A fitted model's guesses for known or invented materials (not calculations):

At the ML-r²SCAN level, Ca3Al4Co4Ni3Pd7 (space group P21/m) shows an interband ε2 (5 eV) of 5.21.
According to ML-HSE06+SOC, In0.6875Ga0.3125As/In0.1875Al0.375Ga0.4375As0.75Sb0.25 on In0.3125Al0.6875As(001) has an estimated first layer's gap of 0.494 eV.
At the ML-r²SCAN level, VIr (space group P4/mmm) shows a plasmonic quality −ε1/ε2 at 633 nm of 0.00.
According to ML-r²SCAN, Sc3Mn3GaSi2 (space group P-62m) has an interband ε2 (1 eV) of 27.6.
According to ML-r2SCAN+rVV10, NbSI3 (space group C2/c) has a cohesive energy with spin-orbit coupling of 3.32 eV/atom.
At the ML-r²SCAN level, Y3In2Al2 (space group C2/m) shows a hydrostatic bulk modulus of 66 GPa.
According to ML-r²SCAN, CaAu4Ga2Al (space group R-3m) has a formation energy with spin-orbit coupling of -0.44 eV/atom.
At the ML-r2SCAN+rVV10 shifted to the HSE06 gap level, C5H10BrNO (space group P212121) shows a birefringence at long wavelengths of 0.045.
At the ML-r²SCAN level, ZnSiAs2 (space group P-4m2) shows an ionic permittivity of 1.41.
According to ML-r²SCAN, NdRh4Sn12 (space group Im-3) has a permittivity at 633 nm (ε1) of 5.5.
According to ML-r²SCAN, NdRu2Si2 (space group Fddd) has an interband ε2 (0.75 eV) of 29.1.
At the ML-r2SCAN+U shifted to the HSE06 gap level, Mn4V2Te3F9 (space group P41) shows a refractive index at long wavelengths of 2.23.
At the ML-r2SCAN+rVV10 level, MoPt2 (space group Pmn21) shows a mean phonon frequency of 147 cm-1.
According to ML-r²SCAN, HoPdAl (space group I4mm) has an interband ε2 (5 eV) of 7.55.
According to ML-r²SCAN, Ca4Cd(CN2)4F2 (space group P21/c) has an estimated gap slope with log volume of -1.01 eV.
At the ML-r2SCAN+rVV10 with HSE06 band edges level, RbBr (110) (Pm-3m) covered by Ca3Ti2O7 (100) (Cmc21), fit 3 shows a conduction offset (film less substrate) of -0.80 eV.
At the ML-r²SCAN level, ZrRhPd2 (space group Cm) shows an elastic constant (C13) of 145 GPa.
According to ML-r2SCAN+rVV10, Ag (001) deposited on LiF (110) (rock salt type) (remark: this method failed a lab check) has a contact angle of 128 degrees.
At the ML-r²SCAN level, Sr2Cu2Sn3 (space group C2/m) shows an interband ε2 (1.25 eV) of 25.8.
According to ML-r²SCAN, Sr2CaAg3As3 (space group P-3m1) has a mean sound speed of 2.65 km/s.
At the ML-r²SCAN level, Fe2ZnNi (space group I4/mmm) shows an interband ε2 (0.75 eV) of 26.6.
At the ML-r2SCAN+U+rVV10 level, Na6FeBr6Cl2 (space group Fm-3m) shows a distance to the next valence band of its spin of 0.457 eV.
At the ML-r2SCAN+rVV10 level, Ir2S (space group P1) shows a vibrational free energy (100 K) of 35.1 meV/atom.
At the ML-r2SCAN shifted to the HSE06 gap level, NaGaWMoSe8 (space group I-4) shows an efficiency of an ideal solar cell 0.5 μm thick by direct absorption of 24.9 %.